# Surrogate-model predictions for possibly hypothetical materials (not calculations)

ML-HSE06 predicts that CsRb2ZnB2H6N15 [P21/c, #14] has an estimated least direct gap of 5.24 eV.